Within ML-DFT-HSE06, SrNiO2 (space group Pmmn) is found to have a predicted Eg of 3.26 eV.
Within ML-r2SCAN+rVV10, cubic Ac3BiO (space group Pm-3m) is found to have an unscreened plasma frequency of 4.52 eV.
Within ML-DFT-r2SCAN, AcSi2H3O7 (space group P-1) is found to have an electronic dielectric permittivity εel (r2SCAN meta-GGA) of 2.72.
a ZrSiS contact to single-layer MoSi2N4 was studied in ML-r2SCAN+rVV10, where its ideal work of separation (unrelaxed) equals 0.32 J/m2.